Surrogate-model predictions

[surrogate r²SCAN+rVV10] Ir₃Ge₇ (110)/VB (111) junction: work of separation per unit area = 3.14 J m⁻²
[surrogate r²SCAN+rVV10] La(001) on B-ended ZrB2(0001) (aluminium diboride structure) (remark: this method has passed no lab check, and failed one on pairs that react): interface separation energy = 4.49 J m⁻²
[surrogate r²SCAN+rVV10] In (101)/CrO₂ (101) junction: work of separation per unit area = 1.25 J m⁻²
[surrogate r²SCAN+rVV10] Fd-3m LuIr2(110) on Fd-3m PrMg2(110): work of separation per unit area = 3.7 J m⁻²